Source of all values: a machine-learned model estimating the named method's output, not calculations or measurements. Some random noise has been added.

With exchange and correlation described by ML-estimated HSE06, the binding energy (positive if they attract) (between neutral defects) for Te on O's site next to interstitial Nb in rutile GeO2 (P42/mnm) is -0.39 eV.
Using ML-estimated HSE06, we find that the pair binding energy (neutral defects, energy released on pairing) for the Zr–O complex (Zr_Zn–O_i) in zinc-blende ZnS (F-43m, cubic) is 5.05 eV.
For Na at an interstitial site adjacent to N substituting for As in cubic BAs, ML-estimated HSE06 gives the pair binding energy for neutral pair from neutral constituents (energy released on pairing) as 2.0 eV.
The short answer is that the ML-estimated HSE06 binding energy (energy cost of separating the pair) for neutral defects for interstitial Au next to interstitial Co in BN (F-43m) is about 4.5 eV.
The ML-estimated HSE06 prediction for the binding energy (positive if they attract) (between neutral defects) of interstitial Na next to interstitial O in Cu2O (Pn-3m) is 1.5 eV.
What does ML-estimated HSE06 give for the E_b (neutral pair from neutral constituents, positive means attraction) of a vacancy of Al next to Bi on Al's site in α-Al2O3 (R-3c)? about 7.1 eV.
